Rh(111) on YTaO4(−111) (M′-fergusonite structure)
functional: ML-r2SCAN+rVV10
remark: this method failed a lab check
separation work: 1.3 J m⁻²

Zr-terminated SrZrO3(010) (orthorhombic perovskite structure)/Ca(111) interface
functional: ML-r2SCAN+rVV10
remark: this method failed a lab check
separation work: 1.4 J m⁻²

Bi(0001) on V2C(111) (ζ-Fe2N structure)
functional: ML-r2SCAN+rVV10
remark: this method failed a lab check
separation work: 1.8 J m⁻²

KBr(001) (rock salt structure)/Pd(111) interface
functional: ML-r2SCAN+rVV10
remark: this method failed a lab check
separation work: 0.6 J m⁻²

WC-terminated W2C(110) (ζ-Fe2N structure)/Co(0001) interface
functional: ML-r2SCAN+rVV10
remark: this method failed a lab check
separation work: 4.3 J m⁻²

V-terminated SrVO3(001) (cubic perovskite structure)/Re(0001) interface
functional: ML-r2SCAN+rVV10
remark: this method failed a lab check
separation work: 2.5 J m⁻²

Tl(0001) on C-ended Ti3AlC(111) (antiperovskite structure)
functional: ML-r2SCAN+rVV10
remark: this method failed a lab check
separation work: 1.6 J m⁻²

YVO4(100) (zircon structure)/Cu(111) interface
functional: ML-r2SCAN+rVV10
remark: this method failed a lab check
separation work: 0.7 J m⁻²

BaO-terminated BaSnO3(001) (cubic perovskite structure)/Ca(001) interface
functional: ML-r2SCAN+rVV10
remark: this method failed a lab check
separation work: 1.1 J m⁻²

AlPO4(10−12) (berlinite structure)/Zn(0001) interface
functional: ML-r2SCAN+rVV10
remark: this method failed a lab check
separation work: 0.3 J m⁻²

Ca-terminated CaZrO3(010) (orthorhombic perovskite structure)/RuAl(110) interface
functional: ML-r2SCAN+rVV10
remark: this method failed a lab check
separation work: 1.2 J m⁻²

Sb2O3(100) (valentinite structure)/Na(110) interface
functional: ML-r2SCAN+rVV10
remark: this method failed a lab check
separation work: 0.2 J m⁻²

Sr-terminated SrHfO3(010) (orthorhombic perovskite structure)/Mg(0001) interface
functional: ML-r2SCAN+rVV10
remark: this method failed a lab check
separation work: 0.7 J m⁻²

B-terminated ScB2(11−21) (aluminium diboride structure)/Sn(100) interface
functional: ML-r2SCAN+rVV10
remark: this method failed a lab check
separation work: 1.9 J m⁻²

MoSi2(110) (molybdenum disilicide structure)/Cr(110) interface
functional: ML-r2SCAN+rVV10
remark: this method failed a lab check
separation work: 4.4 J m⁻²

Ta-terminated Ta2N(0001) (ε-Fe2N structure)/Mg(0001) interface
functional: ML-r2SCAN+rVV10
remark: this method failed a lab check
separation work: 3.0 J m⁻²

SrSnO3(001) (orthorhombic perovskite structure)/Cu3Au(111) interface
functional: ML-r2SCAN+rVV10
remark: this method failed a lab check
separation work: 1.4 J m⁻²

PtCoO2(01−12) (delafossite structure)/W(110) interface
functional: ML-r2SCAN+rVV10
remark: this method failed a lab check
separation work: 3.7 J m⁻²

Al2O3(11−20) (corundum structure)/Sc(0001) interface
functional: ML-r2SCAN+rVV10
remark: this method failed a lab check
separation work: 2.5 J m⁻²

NiSi2(111) (fluorite structure)/Tl(0001) interface
functional: ML-r2SCAN+rVV10
remark: this method failed a lab check
separation work: 1.2 J m⁻²

NiGe(111) (MnP structure)/Ru(0001) interface
functional: ML-r2SCAN+rVV10
remark: this method failed a lab check
separation work: 3.7 J m⁻²

MgWO4(010) (wolframite structure)/Al(001) interface
functional: ML-r2SCAN+rVV10
remark: this method failed a lab check
separation work: 0.6 J m⁻²

VB(101) (CrB structure)/K(110) interface
functional: ML-r2SCAN+rVV10
remark: this method failed a lab check
separation work: 1.1 J m⁻²

NiSi(210) (MnP structure)/Ca(001) interface
functional: ML-r2SCAN+rVV10
remark: this method failed a lab check
separation work: 2.3 J m⁻²